Estimates, from a fitted model

For each compound: ML-estimated linear thermal expansion coefficient [10⁻⁶/K]; ML-estimated indentation hardness [gigapascals]
cobalt gallium sulfide CoGa₂S₄ = 11 4.0
As₃In = 11 2.8
chromium tin manganese nitride Cr₀.₀₃SnMn₂.₉₇N₀.₇₆ = 18 4.8
LaSbN₂O = 10 6.0
Ru₀.₇₅Si₀.₂₅S₂ = 9 9
sodium titanium nickel oxide Na₀.₉₄Ti₀.₆Ni₀.₄O₂ = 13 5.3
CeGeO₄ = 5.9 9
holmium tungsten oxide Ho₂WO₆ = 7.1 7.4
Cd₀.₉₉₉Ca₀.₀₁C₀.₉₉₁O₃ = 13 2.6
Al1.96Ga0.04TiO5 = 10 12
hafnium oxide HfO = 7.5 16
sodium titanium nickel oxide Na₀.₉₄Ti₀.₄₅Ni₀.₅₅O₂ = 12 5.3
Zn₀.₃₉Pd₁.₆₁ intermetallic = 13 2.2
K2Te3MgO11 = 11 5.4
gallium nickel oxide Ga₄NiO₇ = 7.6 11
Pr₀.₇₅La₀.₂₅ intermetallic = 10 0.50